* Cu2Pd2La3Si4 [P-6]: ML-r2SCAN meta-GGA vm 2.99 km/s
* Nb4Rh [I4/m]: ML-r2SCAN meta-GGA vm 2.99 km/s
* Ni5SrP2 [R-3m]: ML-r2SCAN meta-GGA vm 3.09 km/s
* Ga3InAu2La2 [Cm]: ML-r2SCAN meta-GGA vm 2.28 km/s
* W2Ir [P63/mmc]: ML-r2SCAN meta-GGA vm 3.33 km/s
* Ba8RhAu2In [P2/m]: ML-r2SCAN meta-GGA vm 1.33 km/s
* Pd5Nb8Mg3Ca9 [I4]: ML-r2SCAN meta-GGA vm 2.62 km/s
* Cu4SiNi4Rh3 [I4/mmm]: ML-r2SCAN meta-GGA vm 3.11 km/s